Predictions of a model fitted to DFT (not first-principles results).

Within ML-r²SCAN, GdYO4 in P21/c, monoclinic is found to have a mean longitudinal polar phonon of 60 meV. Within ML-r2SCAN+rVV10, BiBr3Se3 in Cm, monoclinic is found to have a Young's modulus of 19 GPa. Within ML-r2SCAN shifted to the HSE06 gap, C15H9NO2 in P-1, triclinic is found to have a birefringence at 589 nm of 0.9. BaSe4O13 in C2/c, monoclinic was studied in ML-r²SCAN, where its mean longitudinal polar phonon equals 37 meV. Within ML-r²SCAN, Co4MgB3H16 in P1, triclinic is found to have a largest clamped film e31f of 0.35 C/m². Within ML-r2SCAN+U, FeReO4 in C2/m is found to have an elastic constant (C66) of 67 GPa. Sr3SnF8 in I4/mmm was studied in ML-r2SCAN with spin–orbit coupling, where its conduction spin splitting coefficient α equals 0.000 eV Å. Within ML-r2SCAN+U, Ca2SbReO6 in P-3m1, trigonal is found to have an elastic constant (C11) of 193 GPa. TiLiSc2 in P4/mmm, tetragonal was studied in ML-r²SCAN, where its interband ε2 (2 eV) equals 16. Within ML-r²SCAN, Cs2SiSeTe2 in Imm2, orthorhombic is found to have a mean sound speed of 1.3 km/s. TcTeSeCl in P21/c was studied in ML-r²SCAN, where its r2SCAN gap without the coupling equals 1.0 eV. AuSn4C2S in P-6m2, hexagonal was studied in ML-r²SCAN, where its interband ε2 (3 eV) equals 16. Within ML-r2SCAN+rVV10, Mg6Sr3As2N4 in C2, monoclinic is found to have a hole mass (along c) of 1.0 m_e. Ca2BaSbAs in P4mm, tetragonal was studied in ML-r2SCAN+rVV10, where its vibrational free energy (100 K) equals 15 meV/atom. ZnNiSi in P42/mmc, tetragonal was studied in ML-r2SCAN+rVV10, where its density equals 6.2 g/cm³. Within ML-r²SCAN, EuZn4Ag5 in P4/mmm, tetragonal is found to have a daylight through a 10 nm film of 33 %.